ML estimates for known or invented materials.

According to ML-DFT-r2SCAN, the (001) surface of SmNiGe3 (space group Cmmm) has a workfunction of 4.0 eV.
According to ML-DFT-PBEsol, Ru3Au (210) (space group Pm-3n, no. 223) has a workfunction of 4.9 eV.
According to ML-r2SCAN+rVV10, glassy Al2O3–HfO2–SiO2 (57.5 mol% Al2O3, 23.6 mol% HfO2, 18.9 mol% SiO2) (remark: a learned potential made the glass) has a ΔEf of -3.3 eV atom⁻¹.
At the ML-r2SCAN+rVV10 with HSE06 band edges level, a sulfur vacancy in potassium disulfide (K2S2) (space group P-62m, no. 189) (in the growth that favours it most) (remark: further charges may be stable) shows a formation energy for EF in the middle of the band gap of 0.3 eV.
According to ML-r2SCAN+rVV10, TlZnGa12AsS13 (space group Cm, no. 8) has a shear modulus μ of 25 GPa.
According to an ML model of a dielectric-dependent hybrid + SOC, the β-Al0.75In0.5Ga0.75O3/β-Ga2O3 interface on a (−201) β-Al0.75Ga1.25O3 substrate (remark: this method failed a lab check) has a hole barrier from the first layer into the second layer of 0.4 eV.
According to ML-HSE06 + SOC, the GaSb/InAlSb (50% In) interface on a (001) InAs0.6875P0.3125 substrate (remark: this method failed a lab check) has an electron barrier from the first layer into the second layer of 0.2 eV.
According to ML-DFT-r2SCAN, TiP3N6 (space group P21/c) has a formation energy from the elements of -0.8 eV atom⁻¹.